# Properties predicted by machine learning for real and hypothetical materials (not first-principles results)

- Nb4Eu5O15 (space group P-3m1): ML-DFT (r2SCAN) shear modulus 73 GPa
- Mn (space group P6_3/mmc), isolated Ti impurity: ML-DFT (r2SCAN) heat of solution from its element -0.30 eV
- Ca3CoRuO6 (space group C2/c), Co and Ru on each other's sites, charge: 0: ML-r2SCAN+U energy to exchange two nearby atoms 1.47 eV
- amorphous Al55Si33Mg12 oxide: ML-hybrid DFT (HSE06) (remark: a learned potential made the glass) estimated gap with tail states 5.40 eV
- amorphous HfO2/Re3Ag interface: ML-DFT (r2SCAN) (remark: a learned potential made the glass; this method failed a lab check) effective work function 4.02 eV
- AuYSi (space group P6_3/mmc), (0001) slab: ML-DFT (r2SCAN) work function 2.20 eV
- Au3PtRb8Br9 (space group Cmc2_1), T = 300 K: ML-r2SCAN+rVV10 isotopically pure lattice thermal conductivity 0.276 W/(m K)
- amorphous B31S27Se42: ML-r2SCAN+rVV10 (remark: a learned potential made the glass) formation energy -0.34 eV/atom
- Cu3Sn(NH3)6(CN)6·2H2O (space group P-1): ML-hybrid DFT (HSE06) estimated band gap 3.16 eV
- Sc7Nb15Si3Ge9B3 (space group I-42m): ML-DFT (r2SCAN) mean linear thermal expansion at 300 K 7.4 ppm/K
- Y2O2S (space group P-3m1), Cl_O defect, at the chemical potential limit most favorable to the defect: ML-r2SCAN with HSE06 band edges (remark: further charges may be stable) formation energy with Fermi level in mid gap 0.75 eV
- BaCa6MgAtW6O23 (space group P2_13): ML-r2SCAN+U+rVV10 mean electron mass 8.2 electron masses